A fitted model's guesses (not calculations)

PtMo₄O₈ in P6₃/mmc; ML-r²SCAN; density 7.4 g/cm³
CdGa₄As₄Se in R3m; ML-rev-vdW-DF2; density 5.4 g/cm³